Q: What does ML-r2SCAN+U give for hexagonal CaCoO3 (No. 194)?
A: The predicted bandgap volume deformation potential α_V is 1.7 eV.